Estimated by a model fitted to DFT

crystal  theory  remark  result
rock-salt HgPo (100) deposited on rhombohedral ScAlCO (01-12)  ML-predicted r2SCAN+rVV10  this method failed a lab check: work of separation  work of separation per unit area 1.02 J m-2
cubic SrO (100) deposited on orthorhombic Sr3Sn2O7 (100)  ML-predicted r2SCAN+rVV10  -  work of separation per unit area 0.62 J m-2
rhombohedral La4Ti3O12 (0001) deposited on rhombohedral Al2O3 (0001)  ML-predicted r2SCAN+rVV10  -  work of separation per unit area 2.24 J m-2
hexagonal WC (11-20) deposited on hexagonal NbAu2 (10-10)  ML-predicted r2SCAN+rVV10  -  work of separation per unit area 4.94 J m-2
bct Pa (101) deposited on InSe (0001) [P63/mmc]  ML-predicted r2SCAN+rVV10  this method failed a lab check: work of separation  work of separation per unit area 2.16 J m-2
cubic Ca (100) deposited on cubic YPd3 (100)  ML-predicted r2SCAN+rVV10  -  work of separation per unit area 2.85 J m-2
hexagonal YB2 (10-11) deposited on cubic YPt3 (111)  ML-predicted r2SCAN+rVV10  -  work of separation per unit area 3.02 J m-2
orthorhombic perovskite SrRuO3 (010) deposited on cubic Si (100)  ML-predicted r2SCAN+rVV10  this method failed a lab check: work of separation  work of separation per unit area 3.2 J m-2
cubic YB12 (111) deposited on antifluorite K2S (111)  ML-predicted r2SCAN+rVV10  this method failed a lab check: work of separation  work of separation per unit area 0.47 J m-2
cubic LaSn3 (111) deposited on cubic Mg2Ge (111)  ML-predicted r2SCAN+rVV10  this method failed a lab check: work of separation  work of separation per unit area 0.89 J m-2
α-W (110) deposited on orthorhombic YAlO3 (100)  ML-predicted r2SCAN+rVV10  this method failed a lab check: work of separation  work of separation per unit area 1.95 J m-2
fcc Co (100) deposited on α-Pt2Si (101)  ML-predicted r2SCAN+rVV10  -  work of separation per unit area 3.19 J m-2
Fd-3m La2Zr2O7(110) on F-43m ScNiBi(110)  ML-predicted r2SCAN+rVV10  -  work of separation per unit area 0.82 J m-2
tetragonal BaHI (001) deposited on cubic PbS (100)  ML-predicted r2SCAN+rVV10  -  work of separation per unit area 0.2 J m-2
Pm-3m CoAl(100) on P6/mmm NbAu2(11-20)  ML-predicted r2SCAN+rVV10  -  work of separation per unit area 5.27 J m-2
monoclinic Y2SiO5 (20-1) deposited on trigonal ZrS2 (0001)  ML-predicted r2SCAN+rVV10  -  work of separation per unit area 0.69 J m-2
cubic ScSb (100) deposited on rock-salt KH (110)  ML-predicted r2SCAN+rVV10  this method failed a lab check: work of separation  work of separation per unit area 0.56 J m-2
Sc (0001)–MoC (10−11) interface  ML-predicted r2SCAN+rVV10  this method has passed no lab check, and failed one on pairs that react  interface separation energy 3.76 J m-2
hexagonal NbN (10-11) deposited on orthorhombic SrZnO2 (001)  ML-predicted r2SCAN+rVV10  this method failed a lab check: work of separation  work of separation per unit area 2.58 J m-2
hexagonal NbB2 (10-11) deposited on fcc Pd (111)  ML-predicted r2SCAN+rVV10  -  work of separation per unit area 3.84 J m-2
monoclinic TaSe3 (001) deposited on Chevrel-phase Mo3Te4 (11-20)  ML-predicted r2SCAN+rVV10  -  work of separation per unit area 0.4 J m-2
α-Pt2Si (112) deposited on orthorhombic La2TiO5 (100)  ML-predicted r2SCAN+rVV10  this method failed a lab check: work of separation  work of separation per unit area 1.69 J m-2
orthorhombic BaAg2 (011) deposited on hexagonal Pd2Si (11-21)  ML-predicted r2SCAN+rVV10  -  work of separation per unit area 1.83 J m-2
Ni (001)–BaF2 (110) interface  ML-predicted r2SCAN+rVV10  this method failed a lab check: a work of adhesion's change between two substrates  interface separation energy 0.59 J m-2